However they are worded, all statements below give machine-learned estimates of the named method's results, not calculations or measurements. Some random noise has been added.

The short answer is that the ML-estimated HSE06 pair binding strength (energy by which the neutral pair lies below its separate neutral constituents) for Ca substituting for Ge in the first coordination shell of Zr at an interstitial site in SiGe, ordered as zinc blende (the real alloy is random) is 2.7 eV.
Result for the H_i defect held at a vacant site bordered by four Sn in substitutional positions in Ge, ML-estimated HSE06 level, attachment energy (one extra neutral interstitial joining a neutral cluster, positive if bound): 1.22 eV.
Within the ML-estimated r2SCAN+rVV10 approximation, the relaxed work of adhesion for Ag(111)/B-ended HfB2(0001) (aluminium diboride structure) with Cl at an areal density of 5.0 nm^-2 between film and substrate (remark: this method has passed no lab check, and failed one on pairs that react) takes the value about 0.99 J/m2.
Note on a complex of a single Au atom replacing La and one Mo atom in place of a host La atom at nearest-neighbour separation in La2O3 (remark: all defects neutral): binding energy with ML-estimated HSE06 is 1.4 eV.
According to ML-estimated r2SCAN, the bulk-to-interface transfer energy (dopant energy at the best interface site minus that in the semiconductor) for P on the Si sublattice located at the Si(111)/Hf3Si2 boundary (remark: an idealized interface) equals -0.8 eV.
ML-estimated r2SCAN+rVV10 work of adhesion (energy per area to part the interface into relaxed surfaces, leaving the impurity where the energy is lower) for a film of Ag(111) on spinel-type MgAl2O4(001) with 7.7e14 H atoms per square centimetre at the interface (remark: this method failed a lab check: a work of adhesion's change between two substrates): 0.3 J/m².
Modelling the nearest-neighbour configuration of one Hf atom in an interstitial position and the O_Si substitutional defect in silicon with ML-estimated HSE06, one finds that the neutral complex binding energy is 3.23 eV.
Here the separation energy per unit area (after relaxation, impurity kept on the side that minimizes the energy) for Ni(111) on Hf-ended SrHfO3(010) (orthorhombic perovskite structure) with Zr at 11.0 atoms per nm² between them (remark: this method failed a lab check: a work of adhesion's change between two substrates) is given by ML-estimated r2SCAN+rVV10 as 2.1 J/m².
Density functional theory with ML-estimated r2SCAN puts the interface segregation energy (referenced to the dopant inside the semiconductor, negative if the best interface site attracts it) for Rh2Si (Co2Si type) on SiGe(001) with a substitutional Bi atom at the interface (remark: an idealized interface) at -1.45 eV.
Within ML-estimated HSE06, the defect-defect binding energy for the first-neighbour pair formed by one Ta atom in an interstitial position and a single Cu interstitial in Ge (remark: all defects neutral) comes to about 1.1 eV.
